Values estimated by a neural network for known or invented materials (not simulated directly).

crystal & space group & functional & predicted VBM–CBM gap [eV] \\
\hline
C12H22N4 & P-1 & ML-r2SCAN+rVV10 & 3.4 \\
Mo2NiB2 & Immm & ML-r²SCAN & 0.0 \\